Estimates, from a fitted model

Columns: ML-estimated shear modulus [GPa]; ML-estimated Young modulus [GPa]; ML-estimated linear thermal expansivity [10⁻⁶ K⁻¹]
ordered CSn₀.₅Si₀.₅ | 121 284 3.8
CaFeS₆Si₂ | 22.9 58 12.8
KBaF3 | 19.4 49.2 24.6
Al₂O₇Si₂ | 88 234 3.8
TaIrO4 (P42/mnm) | 92 239 3.3
O₆PdSr₂Ti | 82 207 10.4
O₈PtSrV₂ (C2/m) | 33.4 87 7.6
Cd₀.₇Zn₀.₃TiNi₂Sb₂ | 47.7 124 12.2
Co₂Pt | 89 234 13.3
HfMgNi₂Pt₂ | 75 203 10.5
Dy₂Ga₂O₇Sr | 77 197 9.1
Fe₂Mn₂Ni₂P₃ | 83 216 13.6
C₇Sn₃TiZr₉ | 106 258 7.8
ErGe₂Pt₂ | 27.8 79 11.8
B₆Ti | 109 269 4.9
Pb₂Sc₀.₇₃Nb₁.₂₇O₆ | 51 129 6.4
Ag₂BaCaP₂ | 38.0 95 15.2
Pr0.05Hf0.95C0.98 (Fm-3m) | 180 417 7.1
GeMo₇ | 115 309 6.5
Br₃Lu | 9.2 24.0 22.3
FeMnP₀.₈Si₀.₂ | 87 224 13.2
NbO₈P₂Ta (P4₂/mnm) | 44.8 115 9.0
Ta₀.₄Zr₀.₆C | 200 480 7.2
Li2HfSe3 | 26.2 62 20.0